formula, space group, case, theory, remark, result
Sn, I41/amd, dilute Ga solute, ML-r2SCAN, -, heat of solution ΔH_sol from the pure element 0.26 eV
Ag3As2FeO8, C2/c, at 300 K, ML-r²SCAN+U, -, k_L (no isotope scattering) 0.85 W m⁻¹ K⁻¹
(0 1 1) AlGe surface, Pnnm, -, ML-r2SCAN, -, E_surf 0.78 J/m2
P6_3/mcm Hf5Si3(0001)/P-3m1 SrMg2Sb2(0001) interface, -, -, ML-r²SCAN+rVV10 with HSE06 band edges, this method failed a lab check, n-SBH 0.32 eV
CdAl2S4, I-4, -, ML-r²SCAN and r²SCAN+rVV10, -, electronic part of the relative permittivity (ε_el) 4.64
BaTiO3/SrZr0.25Ti0.75O3 on CaHfO3(001), -, -, an ML model of a dielectric-dependent hybrid+SOC, this method failed a lab check, conduction band offset E_c(SrZr0.25Ti0.75O3) − E_c(BaTiO3) 0.16 eV
amorphous Si73Ti27 oxynitride with 32% N, -, -, an ML model of a learned potential, -, mass density (ρ) 2.89 g/cc
(2 0 1) SiTe3Y4 surface, Cmmm, -, ML-RPBE, -, H adsorption energy (RPBE) -0.01 eV
praseodymium oxybromide, P4/nmm, -, ML-r2SCAN, -, ε(0) 12.4
(3 1 -2) MoNb3V surface, C2/m, -, ML-r2SCAN, -, work function 4.51 eV
La0.8Si0.2O1.6/4H-SiC heterojunction, -, -, ML-r²SCAN with hybrid band edges, a learned potential made the glass; this method failed a lab check, conduction band offset (La0.8Si0.2O1.6 relative to 4H-SiC) 0.94 eV
FeIrPr2SbTe, P-3, -, ML-r2SCAN, -, plasma frequency ω_p 1.34 eV
Ni(111)/calcium hexaboride-structured YB6(111), -, -, ML-r²SCAN+rVV10, this method failed a lab check, ideal work of separation (W_sep) 3.04 J/m2
(0 0 1) NiRhSi surface, P4/nmm, -, ML-RPBE, -, C adsorption energy (RPBE) 2.56 eV
glassy Sn-In-Al-Ge-O (cation ratio Sn:In:Al:Ge = 61:25:9:5), -, -, ML-r²SCAN+rVV10, a learned potential made the glass, E 124 GPa
Cs2HgGeS4, P-1, -, ML-r²SCAN+rVV10, -, ΔH_f -0.92 eV atom⁻¹